Machine-learning estimates, not calculations

{"formula": "3C-carborundum", "sg": "F-43m", "case": "diffusion of the Nb_Si-V_Si complex, 1- charge state", "xc": "surrogate r²SCAN", "migration barrier [eV]": 4.6}